a-Fe58B24Si18 by ML-r2SCAN (remark: a learned potential made the glass) -> ρ 6.53 g/cm3